At the ML-HSE06 hybrid DFT level, a (010)-oriented surface of AsCdPSn (Cc, #9) (from the bulk band edges) shows an ionization energy of 5.36 eV. According to ML-r2SCAN meta-GGA, a (100)-oriented surface of Ca3F20SrY4 (Pm, #6) (from the bulk band edges) has an ionization energy of 8.64 eV.